Values estimated by a neural network for real and hypothetical materials (not calculations).

According to ML-r2SCAN+rVV10, a Cu(001) coating on anti-anatase-structured Mo2N(101) (remark: this method failed a lab check) has an interfacial cleavage energy of 2.96 J/m².